# ML estimates

ML-r2SCAN+rVV10 run on AgDyCdSe3 (space group Cmcm), neutral Se vacancy, Se-rich finished: ΔEf = 2.2 eV
ML-PBEsol+U run on Ag5Co2F12 (space group No. 12) finished: high-frequency relative permittivity = 4.4
ML-r2SCAN+rVV10 run on Ag2TeS2(110) slab (space group No. 12) finished: WF = 4.9 eV
ML-r²SCAN run on ErSb3Te6 (space group No. 31) finished: bulk modulus = 19 GPa
ML-r²SCAN run on Y4SbO4F9 (space group No. 12), temperature: 300 finished: directionally averaged lattice thermal conductivity κl at 300 K for a monoisotopic composition (Peierls–Boltzmann equation, r2SCAN) = 2.6 W/(m·K)
ML-r²SCAN run on Hf2Ta2O9(011) slab (space group No. 15) finished: surface formation energy = 1.2 J/m2
ML-r2SCAN+rVV10 with HSE06 band edges run on Os(0001) on SrMoO4(112) (scheelite structure) finished: n-type Schottky barrier = 1.2 eV
ML-r²SCAN run on CaGa3Mg2 (space group Cmmm) finished: bulk modulus = 50 GPa
ML-r2SCAN with HSE06's shift run on amorphous Si83Al10Ta7 oxide (remark: a learned potential made the glass; this method failed a lab check) finished: estimated Tauc gap = 5.8 eV
ML-HSE run on MgLuRhO4(110) slab (space group No. 74), from the bulk band edges finished: E_vac − E_VBM = 5.0 eV
ML-r2SCAN with hybrid band edges run on amorphous Mg2Lu2O5 in contact with GaN (remark: a learned potential made the glass; this method failed a lab check) finished: electron barrier height = 1.1 eV
ML-r2SCAN+U run on Cs10Rb4NaF14 (space group R-3c) finished: Drude plasma energy ħΩ_p = 0.7 eV
ML-r2SCAN+rVV10 run on Zn3GaN3(101) slab (space group No. 62) finished: E_vac − E_VBM = 4.4 eV
ML-r²SCAN run on crystalline WYN2 electrode on amorphous ZrO2 (remark: a learned potential made the glass; this method failed a lab check) finished: effective work function of the metal on the dielectric = 3.6 eV
ML-HSE run on Zr4CrAs3PRu3 (space group No. 8) finished: estimated bandgap = 0.0 eV
ML-r2SCAN+rVV10 run on a-HfO2-MgO-Y2O3-SiO2 (20.6 mol% MgO, 5.2 mol% SiO2 and 3.1 mol% Y2O3, balance HfO2) (remark: a learned potential made the glass) finished: ΔEf = -3.6 eV atom⁻¹